Machine-learning estimates, not calculations

chalcopyrite MgGeAs₂(110) with a cubic V₃Si(110) overlayer; ML-estimated r2SCAN+rVV10 (remark: this method failed a lab check: work of separation); ideal work of separation 3.57 J/m²
P63/mmc Ti2AlN(0001) on P-3m1 NiTe2(0001); ML-estimated r2SCAN+rVV10; ideal work of separation 2.99 J/m²
ReO3-type ScF₃(110) with a CsCl-type YAg(110) overlayer; ML-estimated r2SCAN+rVV10 (remark: this method failed a lab check: work of separation); ideal work of separation 0.99 J/m²
cubic AgBr(100) with a t-ZrO₂(001) overlayer; ML-estimated r2SCAN+rVV10; ideal work of separation 0.44 J/m²
I4/mcm RbN3(101) on I41/amd LuVO4(110); ML-estimated r2SCAN+rVV10; ideal work of separation 0.61 J/m²
I41md TaP(101) on P63/mmc Ti2GaN(10-10); ML-estimated r2SCAN+rVV10; ideal work of separation 2 J/m²
orthorhombic YGe(010) with a tetragonal Ti₂N(111) overlayer; ML-estimated r2SCAN+rVV10; ideal work of separation 2.95 J/m²
cubic FeCo(110) with an orthorhombic NiGe(101) overlayer; ML-estimated r2SCAN+rVV10; ideal work of separation 3.68 J/m²
Sc(0001) on NbB(010) (CrB structure); ML-estimated r2SCAN+rVV10 (remark: this method has passed no lab check, and failed one on pairs that react); ideal work of separation 3.85 J/m²
tetragonal ZnF₂(101) with an orthorhombic Cu₂SnTe₃(121) overlayer; ML-estimated r2SCAN+rVV10 (remark: this method failed a lab check: work of separation); ideal work of separation 0.57 J/m²
hexagonal ZrB₂(112̄0) with a Mn5Si3-type Ti₅Si₃(101̄1) overlayer; ML-estimated r2SCAN+rVV10; ideal work of separation 3.99 J/m²
tetragonal ZrAl₃(101) with a L12-ordered CuAu₃(100) overlayer; ML-estimated r2SCAN+rVV10; ideal work of separation 3.38 J/m²
rhombohedral NaNO₃(0001) with a tetragonal Ta₂Si(112) overlayer; ML-estimated r2SCAN+rVV10 (remark: this method failed a lab check: work of separation); ideal work of separation 3.37 J/m²
body-centered cubic V(100) with an orthorhombic ZrSi(010) overlayer; ML-estimated r2SCAN+rVV10; ideal work of separation 3.68 J/m²
cubic Sc₄C₃(110) with a cubic Laves phase YRh₂(100) overlayer; ML-estimated r2SCAN+rVV10 (remark: this method failed a lab check: work of separation); ideal work of separation 2.92 J/m²
tetragonal K₂HgO₂(001) with a tetragonal PdHg(111) overlayer; ML-estimated r2SCAN+rVV10 (remark: this method failed a lab check: work of separation); ideal work of separation 0.55 J/m²